These calculated values have been blurred a little, so none is exact.

The value we adopt for the approximate LDA (Quantum ESPRESSO, on a learned potential's structure, mesh ang: 40) segregation energy per defect of a (112̄2) grain boundary in Ru with interstitial C at site 1 is about -1.05 eV.
For the segregation energy per defect for a Σ7(123) grain boundary in Rh with H in hole 1 and P in hole 3 and H for its roomy atom and S for its tight atom, the approximate r²SCAN (VASP, on a learned potential's structure, cutoff ev: 450, mesh ang: 32, semicore: True) value is about -0.7 eV.
Checked the approximate r²SCAN segregation energy per defect for a Σ13(510) grain boundary in Mo with O in hole 1 and got -2.12 eV.
Method: approximate HSE06 (Ansatz, on a learned potential's structure, mesh ang: 32); property: segregation energy per defect; structure: a Σ11(332) grain boundary in molybdenum with host atoms replaced by oxygen at the most spacious site and by sulfur at the most crowded site; value: about -1.9 eV.
Density functional theory with approximate r²SCAN puts the segregation energy per defect for a Σ5(310) grain boundary in W with N in hole 1 at -1.79 eV.
This section concerns a (11-21) grain boundary in Ru with S in hole 1 and S for its roomy atom and S for its tight atom, whose segregation energy per defect in approximate r²SCAN (VASP, on a learned potential's structure, coarse mesh) is about -2.11 eV.
